Rough figures, taken from calculations and perturbed at random.

The E_c − E_F at the interface for ZrB2/SiGe(001) (remark: this method failed its lab check), according to approximate r²SCAN with HSE06 band edges, is about 0.4 eV.
At the approximate r²SCAN with HSE06 band edges level, the E_c − E_F at the interface for NiB/3C-SiC(110) (remark: this method failed its lab check) is 0.38 eV.
What does approximate r²SCAN with HSE06 band edges give for the E_c − E_F at the interface of Rh/Ge(001)? about 0.61 eV.
The table lists the approximate r²SCAN with HSE06 band edges E_c − E_F at the interface for CaSi/Si(001), with segregated O (remark: this method failed its lab check) as about 0.59 eV.
Approximate r²SCAN+rVV10 with HSE06 band edges predicts the E_c − E_F at the interface for Imm2 Cu2GeTe3(101) on Fd-3m Ge(111) (remark: this method failed a lab check: a barrier's change between two metals on one substrate) to be about 1.2 eV.
The E_c − E_F at the interface that approximate r²SCAN with HSE06 band edges assigns to Gd3Si5/InGaAs2(110) (remark: this method failed a lab check: a barrier's change between two contacts on one III–V crystal; this method failed a lab check: a barrier's change between two nitrides or other such compounds on Si or Ge; 4f levels left out) is -0.05 eV.
The E_c − E_F at the interface that approximate r²SCAN+rVV10 with HSE06 band edges assigns to the YAg(110)/Sr2B2O5(101) interface (remark: this method failed a lab check: a barrier's change between two metals on one substrate) is about 0.9 eV.
Here the E_c − E_F at the interface for the Y(0001)/1L-BiOI junction (remark: the sheet didn't stay whole; this method failed a lab check: a barrier's change between two contacts, against spectra) is given by approximate r²SCAN+rVV10 with HSE06 band edges as about -0.69 eV.
The approximate r²SCAN+rVV10 with HSE06 band edges value of the E_c − E_F at the interface for the ZrSi2(001)/Y2O3(110) interface (remark: this method failed a lab check: a barrier's change between two metals on one substrate) is 1.54 eV.
